amorphous Ge43Te37Ga20 by ML-r²SCAN+D3 (remark: a learned potential made the glass) => form. energy -0.08 eV/atom